Learned estimates of DFT results for known or invented materials (not first-principles results)

crystal & space group & case & theory & remark & result \\
\hline
Co(0001) on Pd2Si(0001) (Fe2P structure) & - & - & ML-r2SCAN+rVV10 & this method failed a lab check & work of separation 3.26 J/m2 \\
amorphous Si0.73B0.17Sr0.1O1.815 & - & - & ML-r2SCAN+rVV10 & a learned potential made the glass & Young's modulus of elasticity 55 GPa \\
Y2Pd2B2CN & P4mm & - & ML-DFT (r2SCAN) & - & bare plasma frequency ωpl 4.43 eV \\
Li2La8Cu5(001) slab & P2/m & - & ML-DFT (r2SCAN) & - & work function φ 2.73 eV \\
Ru on a SiO2 substrate & - & - & ML-DFT (r2SCAN) & a learned potential made the glass; this method failed a lab check & effective work function 4.39 eV \\
Tm2Zr2O7 deposited on InGaAs2 & - & - & ML-r2SCAN with hybrid band edges, after melting in r2SCAN & this method failed a lab check; 4f levels left out & conduction band offset of the insulator with respect to the semiconductor 2.64 eV \\
AlGaSb2(001) covered by VNi2 & - & - & ML-r2SCAN with HSE06 band edges & this method failed a lab check & n-SBH 0.53 eV \\
Sn2SiO6 & C2/c & - & ML-DFT (r2SCAN) & - & static dielectric constant 6.9 \\
TlCr3Se5 & C2/m & - & ML-DFT (r2SCAN) & - & predicted energy band gap 0.51 eV \\
Na2GdIO6 & P21/c & - & ML-PBEsol+U & - & ε_inf 3.86 \\
AlGaN2(000-1) covered by HfNi2Ga & - & - & ML-r2SCAN with HSE06 band edges & this method failed a lab check & n-SBH 2.08 eV \\
amorphous P0.55In0.18Si0.14Sn0.13O2.185 & - & - & ML-r2SCAN+rVV10 & a learned potential made the glass & Young's modulus of elasticity 62 GPa \\
In2AlF9 & P-3m1 & - & ML-DFT (r2SCAN) & without LO-TO splitting & highest Γ-point phonon frequency 711 cm⁻¹ \\
Rb3Nb(O2)4 & I-42m & - & ML-DFT (r2SCAN) & - & static dielectric constant 9.0 \\
InGaSb2 & P-4m2 & Ti on In's site & an ML model of the study of a defect (r2SCAN+rVV10, against HSE06's band edges) & further charges may be stable & defect formation energy E_f (EF at midgap, most favorable chemical potentials) 1.56 eV \\
junction between LaScO3 and YLuO3 grown on YInO3(001) & - & - & an ML model of a dielectric-dependent hybrid+SOC & this method failed a lab check & valence band offset of the first layer with respect to the second layer -0.42 eV \\
MgCoNbO5 & Ima2 & - & ML-r2SCAN+U & - & mh 3.5 m_0 \\
Sb(SO4)F3 & P213 & - & ML-r2SCAN+rVV10 & - & compression modulus 23.4 GPa \\
SrNi2Rh(001) slab & Pmmn & - & ML-DFT (r2SCAN) & - & work function φ 2.30 eV \\
Ag2B2SeS3 & C2 & Se on the B site, in the growth that favours it most & ML-r2SCAN with HSE06 band edges & further charges may be stable & formation energy for EF in the middle of the band gap 2.79 eV \\
CsCoAs2O7 & P-1 & - & ML-hybrid DFT (HSE06) & - & ε_inf 3.19 \\
Tl3Cu3P2O8 & C2 & - & ML-DFT (r2SCAN) & - & clamped-ion permittivity ε∞ computed with the r2SCAN functional 4.35 \\
film of orthorhombic CaTiO3(010) on rock-salt MgO(100) & - & - & ML-r2SCAN+rVV10 with HSE06 band edges & - & valence band offset of the film with respect to the substrate -0.12 eV \\
HgMnGeO4 & Pnma & - & ML-r2SCAN+U & - & compression modulus 107 GPa \\